ML-HSE06+SOC predicts that the Al₀.₆₂₅Ga₀.₃₇₅As₀.₁₂₅Sb₀.₈₇₅–In₀.₀₆₂₅Ga₀.₉₃₇₅As₀.₈₇₅Sb₀.₁₂₅ heterointerface (substrate: InP(001)) (remark: this method failed a lab check) has a hole barrier from the first layer into the second of 0.25 eV.
ML-r²SCAN gives Mg2Ir2Ge (P4/mbm) a bulk modulus of 140 GPa.
ML-r²SCAN gives the PtGe₂/Ge(111) contact an interface energy of 0.69 J/m².
ML-r²SCAN+rVV10 predicts that amorphous Sn77Zn23 oxide (remark: a learned potential made the glass) has a Young's modulus of 123 GPa.
ML-r²SCAN gives cubic Hf(TeO₃)₂ (Pa3̄) an electronic permittivity by r2SCAN of 3.63.
ML-r²SCAN+rVV10 predicts that SnAc4S3 (I4/mmm) has a bulk modulus of 67 GPa.
ML-r²SCAN+rVV10 with HSE06 band edges gives the point defect Bi_Mo in rhombohedral molybdenum ditelluride (R3m) (in the growth that favours it most) (remark: further charges may be stable) a formation energy with Fermi level in mid gap of 2.38 eV.
ML-HSE predicts that Sr5Mg4N6O24 (C2) has a predicted band gap of 4.75 eV.
ML-r²SCAN gives hexagonal hafnium sulfide Hf₈S (P6̄2m) a resistivity at 300 K of 80 μΩ cm.
ML-r²SCAN+rVV10 predicts that amorphous Sr₀.₉₁Ta₀.₀₉O₁.₁₃₅ (remark: a learned potential made the glass) has a Young's modulus of 54 GPa.
ML-r²SCAN+rVV10 with HSE06 band edges predicts that a SiC(110) [F4̄3m]/tetragonal K₂HgO₂(001) heterostructure has a valence offset (film less substrate) of -0.88 eV.
ML-r²SCAN+rVV10 predicts that the Pd(111)/LaGaO₃(100) interface (remark: this method failed a lab check) has a work of separation of 1.42 J/m².
ML-r²SCAN gives tetragonal scandium cobalt tin telluride Sc₂Co₄SnTe (P4/mmm) a shear modulus of 82 GPa.
ML-HSE06+SOC gives the In₀.₈₇₅Ga₀.₁₂₅As₀.₃₇₅P₀.₆₂₅–AlAs₀.₆₂₅P₀.₀₆₂₅Sb₀.₃₁₂₅ heterointerface (substrate: GaAs(110)) (remark: this method failed a lab check) a hole barrier from the first layer into the second of -0.06 eV.
ML-r²SCAN+rVV10 predicts that C3H3SnN2 (P-3) has a mean electron mass of 1.74 electron masses.
ML-HSE gives the point defect Nb_Cu in tetragonal U₂Ti₂Nb₃V₃Cu₃₀S₄₀ (P4̄2m) (remark: further charges may be stable) a transition level above valence band (0/-1) of 1.67 eV.